Learned estimates of DFT results for real and hypothetical materials (not simulated directly):

According to ML-r2SCAN, Ca4 Pt1 Rh2 (I4/mmm, No. 139) has a real part of the dielectric constant at a wavelength of 633 nm of -5.2.
According to ML-r2SCAN, Ca1 Co3 Zr12 (P4/mmm, No. 123) has a real part of the dielectric constant at a wavelength of 633 nm of -2.3.
At the ML-r2SCAN level, Mn4 Ni1 Sc1 (F-43m, No. 216) shows a real part of the dielectric constant at a wavelength of 633 nm of -1.5.
At the ML-r2SCAN level, Mn1 P1 (Pnma, No. 62) shows a real part of the dielectric constant at a wavelength of 633 nm of 6.7.
According to ML-r2SCAN, La3MnVSb8Rh3 (P4mm) has a real part of the dielectric constant at a wavelength of 633 nm of 1.6.
At the ML-r2SCAN level, Ba1 Fe2 Si2 Y1 (P4mm, No. 99) shows a real part of the dielectric constant at a wavelength of 633 nm of 1.6.
At the ML-r2SCAN level, Ge4 Ir1 Rh3 (Pm, No. 6) shows a real part of the dielectric constant at a wavelength of 633 nm of 12.0.
According to ML-r2SCAN, Ir3Sn2P (Cmc21) has a real part of the dielectric constant at a wavelength of 633 nm of 7.3.